Surrogate-model predictions for real and hypothetical materials (not first-principles results).

[ML-r2SCAN meta-GGA] Rb2PtNi4 (P42/mnm, #136): predicted energy gap = 0.00 eV
[ML-r2SCAN meta-GGA] Ti3NbC5 (I4mm, #107): Drude plasma frequency = 4.31 eV
[ML-r2SCAN+U] (311)-oriented ZnNiPt2O4 surface (F222, #22): γ_surf = 1.33 J m-2
[ML-r2SCAN meta-GGA] amorphous Si0.78Ta0.22O1.483N0.418 (remark: a learned potential made the glass): predicted band gap including tail states = 2.57 eV